## amorphous Ni67B18Co15
ML-r2SCAN meta-GGA results
remark: a learned potential made the glass; the modulus is about 15% above a fully relaxed glass's
modulus of elasticity in tension: 138 GPa

## Be5Au/ZnSe(110) metal-semiconductor junction
ML-r2SCAN meta-GGA results
interface energy E_int: 0.89 J/m2

## amorphous aluminum titanium silicon sodium oxide (Al0.55Ti0.24Si0.11Na0.1O1.575)
ML-r2SCAN+rVV10 results
remark: a learned potential made the glass
modulus of elasticity in tension: 115 GPa

## Li4ThTi2Ge4 (R3m)
ML-HSE06 hybrid DFT results
estimated energy band gap: 0.03 eV

## CuPd(110) on MgO(110) (rock salt structure)
ML-r2SCAN+rVV10 results
remark: this method failed a lab check
ideal work of separation: 1.93 J/m2

## amorphous Hf35.3La3.1O34.5N27.1
ML-r2SCAN+rVV10 results
remark: a learned potential made the glass
modulus of elasticity in tension: 154 GPa

## AgPTeO6 (P312, #149), (11-22) surface, from the bulk band edges
ML-r2SCAN meta-GGA results
ionisation energy: 6.68 eV

## amorphous gallium indium silicon oxide (Ga0.46In0.44Si0.1O1.55)
ML-r2SCAN+rVV10 results
remark: a learned potential made the glass
mass density (ρ): 5.70 g/cm3

## amorphous silicon yttrium oxide (Si0.52Y0.48O1.76)
ML-r2SCAN meta-GGA results
remark: a learned potential made the glass
formation energy per atom (ΔE_f): -3.35 eV/atom

## amorphous Si23.1Ca12B9.3O22.8N32.8
ML-r2SCAN with HSE06's shift results
remark: a learned potential made the glass; this method failed a lab check
estimated Tauc gap: 4.83 eV

## Sc3MnCo2 intermetallic (P4/mmm, #123)
ML-r2SCAN meta-GGA results
bulk modulus B: 81 GPa

## Sr3Bi2O (strontium bismuth oxide) (Pbam, #55), (110) surface, from the bulk band edges
ML-HSE06 hybrid DFT results
ionisation energy: 3.75 eV

## Na20Sr10GeSn8O36(O2)2 (P1), (100) surface
ML-r2SCAN meta-GGA results
surface energy per unit area: 0.76 J/m2

## Gd2Cr3O12 (gadolinium chromium oxide) (Pba2, #32)
ML-r2SCAN meta-GGA results
bulk modulus B: 46.9 GPa

## film of cubic TaC(100) on tetragonal ZnCN2(100)
ML-r2SCAN+rVV10 results
remark: this method failed a lab check
ideal work of separation: 0.94 J/m2

## Gd6CoTe2 (gadolinium cobalt telluride) (P-62m, #189)
ML-r2SCAN+rVV10 results
bulk modulus B: 58 GPa

## graphite-structured C(0001)–Os(0001) interface
ML-r2SCAN+rVV10 results
remark: this method failed a lab check
ideal work of separation: 0.62 J/m2

## ZnSb2 (zinc antimonide) (P43212, #96), zinc vacancy diffusion, ion charge: 2, path: the easiest
ML-r2SCAN on a learned potential's paths results
migration energy ΔE_m: 1.06 eV

## SrS2O6F2 (P-3, #147)
ML-r2SCAN+rVV10 results
effective mass of electrons: 0.63 m₀

## Al2TcBe intermetallic (P4/mmm, #123), (103) surface
ML-r2SCAN meta-GGA results
surface energy per unit area: 1.81 J/m2

## SrCaGe (strontium calcium germanide) (Pnma, #62), (100) surface
ML-r2SCAN meta-GGA results
ionisation energy: 2.24 eV

## ordered BeSnAs1.5P0.5 (C2, #5)
ML-r2SCAN+rVV10 results
shear modulus: 50 GPa

## film of fcc Ag(111) on cubic Co2MnSi(111)
ML-r2SCAN+rVV10 results
remark: this method failed a lab check
ideal work of separation: 2.78 J/m2

## LiCl(110)–Cu3Au(111) interface
ML-r2SCAN+rVV10 with HSE06 band edges results
barrier height Φ_Bn: 4.08 eV

## amorphous Ba27.1Si17.3O43.4N12.2
ML-r2SCAN meta-GGA results
remark: a learned potential made the glass
zero-frequency dielectric constant: 14.2

## NiRhSn2 intermetallic (Pnnm, #58)
ML-r2SCAN meta-GGA results
formation energy: -0.36 eV/atom

## CoSn2/GaN(000-1) metal-semiconductor junction
ML-r2SCAN meta-GGA results
interface energy E_int: 1.27 J/m2

## Mn3GaTaSe8 (manganese gallium tantalum selenide) (R3m, #160), (11-20) surface
ML-RPBE results
ΔE_H (RPBE): 0.14 eV

## hafnium(IV) telluride (P21/c, #14)
ML-r2SCAN meta-GGA results
average linear thermal expansivity at T = 300 K: 13.4 ppm/°C

## film of trigonal SrSb2O6(11-20) on cubic LaSb(100)
ML-r2SCAN+rVV10 results
remark: this method failed a lab check
ideal work of separation: 1.63 J/m2

## Ba2V7O6N4 (I4/mmm), (100) surface
ML-r2SCAN meta-GGA results
work function φ: 2.74 eV

## Ra4Ba2Hf5TiO18 (Amm2)
ML-r2SCAN meta-GGA results
effective mass of electrons: 1.57 m₀